These calculated values have been blurred a little, so none is exact

| compound | space group | case | theory | remark | result |
|---|---|---|---|---|---|
| θ-Al2O3 | C2/m | 1NN complex of one Mg atom in place of a host Al atom with the Hf-on-Al substitution | approximate HSE06 | - | ε(0/-1) − E_V 6.14 eV |
| 4H-SiC | - | C_i defect paired with substitutional Ti on the Si site at nearest-neighbour distance | approximate HSE06 | - | complex binding energy, Ti_Si(0) + C_i(-1) → Ti_Si–C_i(-1) 1.78 eV |
| hexagonal GaN | - | interstitial H adjacent to O on the N sublattice | approximate HSE06 | - | binding energy associated with O_N(+1) + H_i(-1) → O_N–H_i(0) 0.78 eV |
| GaSb | - | S interstitial [0], zinc-blende | approximate r2SCAN | The final single points moved r2SCAN's barrier by -0.23 eV, so it depends on the k-points, or on which electronic state a run finds | migration barrier (in all three dimensions) 1.11 eV |